Q: What does ML-DFT-r2SCAN give for rhombohedral Rb2Zr(VO3)6 (R-3, #148)?
A: The hole effective mass mh* is 10.3 m_0.

Task: estimate the ML-DFT-r2SCAN result for tetragonal CaMg2F6 (P42/mnm, #136).
Answer: rigidity modulus 41.0 GPa

Task: estimate the ML-DFT-r2SCAN result for orthorhombic TiV4N6 (Cmmm, #65).
Answer: electron-phonon resistivity at 300 K 80 μΩ cm

Q: What does ML-r²SCAN+rVV10 with HSE06 band edges give for a graphite contact to 1L SnS (remark: this method failed a lab check)?
A: The Schottky barrier Φn is 1.65 eV.

Task: estimate the ML-r²SCAN+rVV10 result for Ru (0001)/HfC (001) (remark: this method failed a lab check).
Answer: work of separation 3.52 J/m²

Q: What does ML-r²SCAN+rVV10 give for amorphous Zn10Se43S47 (remark: a learned potential made the glass)?
A: The Young's modulus is 13.8 GPa.

Q: What does ML-r²SCAN+rVV10 give for ZnSc2S4 thiospinel (temperature: 300)?
A: The isotopically pure average lattice thermal conductivity at 300 K (r2SCAN, BTE) is 9.5 W/(m·K).

Q: What does ML-r²SCAN+rVV10 with HSE06 band edges give for a Fm-3m Xe (110)/P21/c NdPO4 (001) heterostructure (remark: 4f levels left out)?
A: The valence band offset ΔEv (positive if lower in NdPO4) is 0.43 eV.

Q: What does ML-r²SCAN+rVV10 give for Si-Ge-H glass (35 at.% Ge and 30 at.% H, balance Si, mass density 1.916 g cm⁻³) (remark: a learned potential made the glass)?
A: The Young's modulus is 66 GPa.

Task: estimate the ML-HSE06 on a learned potential's paths result for Br_i diffusion in tetragonal Na14Li7Br9O6 (I4/mmm, #139) (ion charge: 2, path: the easiest).
Answer: migration barrier 0.42 eV

Task: estimate the ML-r²SCAN with hybrid band edges result for amorphous Zr0.6Al0.4O1.1N0.47 on monolayer MoS2 (remark: a learned potential made the glass; this method failed a lab check).
Answer: conduction band offset ΔEc (positive if lower in MoS2) 1.64 eV

Q: What does ML-RPBE give for the (112) surface of La3Mg (I4/mmm)?
A: The sulfur adsorption energy calculated with the RPBE functional is -3.19 eV.

Task: estimate the ML-DFT-r2SCAN result for Al/Hf site exchange in rhombohedral Hf3Al4C6 (R-3m, #166) (charge: 0).
Answer: defect formation energy E_form of a closely spaced antisite pair 3.15 eV

Q: What does ML-r²SCAN+rVV10 with HSE06 band edges give for CuAu (101)/LaInO3 (100)?
A: The Schottky barrier Φn is 1.82 eV.

Q: What does ML-r²SCAN and r²SCAN+rVV10 give for rhombohedral SrP2Se3S3 (R3, #146)?
A: The εs is 8.9.

Q: What does ML-r²SCAN+U give for MnCoAs4O12 (P4/nmm) (remark: without LO-TO splitting)?
A: The highest-frequency Γ mode without LO–TO splitting is 907 cm-1.